tetragonal Au1 Ge3 Hf4 Sr2 (P-4m2, No. 115)
functional: ML-DFT-r2SCAN
rms Fermi velocity: 3.38 ×10⁵ m/s

CaMg2Pt2 (Cmc21)
functional: ML-DFT-r2SCAN
reflectance (550 nm): 56.3 %

monoclinic Ag3 Fe1 O8 V2 (C2/m, No. 12)
functional: ML-r2SCAN+U shifted to the HSE06 gap
refractive index at 589 nm: 2.42

CdAl4As4S (R3m)
functional: ML-r2SCAN+rVV10 and r2SCAN
highest polar longitudinal frequency: 441 cm-1

Ra4InO2 (Ima2)
functional: ML-r2SCAN+rVV10
elastic constant (C12): 22 GPa

monoclinic Ge4 La2 Sc3 (P2_1/c, No. 14)
functional: ML-DFT-r2SCAN
highest plasma frequency: 1.72 eV

orthorhombic Cu2 In1 Ir1 Ru2 Sr4 (Imm2, No. 44)
functional: ML-DFT-r2SCAN
absorption of a small sphere in water (700 to 1350 nm): 6.20 μm²/μm³

triclinic F1 Ge2 La5 O17 S3 (P-1, No. 2)
functional: ML-r2SCAN shifted to the HSE06 gap
birefringence at long wavelengths: 0.037

orthorhombic Ta3 Te3 Ti1 (Cmcm, No. 63)
functional: ML-DFT-r2SCAN
absorption of a small sphere in water (400 to 700 nm): 13.0 μm²/μm³

trigonal Al1 Rh6 Sc4 Si1 Ta3 Zn3 (P-3m1, No. 164)
functional: ML-DFT-r2SCAN
cohesive energy: 5.46 eV/atom

BeSiN2 (P-4m2), interstitial H
functional: ML-r2SCAN, against HSE06's band edges
defect's deepest level, from the nearer band edge: 1.41 eV

SnS2 (P-3m1), P on Sn's site
functional: ML-r2SCAN+rVV10 with HSE06 band edges
remark: further charges may be stable
transition level below conduction band (0/-1): 0.43 eV

BaZn2 (Imma)
functional: ML-DFT-r2SCAN
elastic constant (C66): 3.6 GPa

rhombohedral Cd1 Mg3 P12 Sb4 (R32, No. 155)
functional: ML-DFT-r2SCAN
electron Frohlich coupling: 0.349

tetragonal Au1 Ba2 Pd3 Si4 (P-4m2, No. 115)
functional: ML-DFT-r2SCAN
colour CIELAB (L*): 80.9

rhombohedral Br6 Cd1 Na2 Te1 (R3, No. 146)
functional: ML-r2SCAN+rVV10 shifted to the HSE06 gap
direct absorption at 589 nm: 0.0 per μm